ML-r2SCAN+rVV10 gives ZnTe2 (space group Cmcm, orthorhombic) a ΔEf of -0.2 eV atom⁻¹.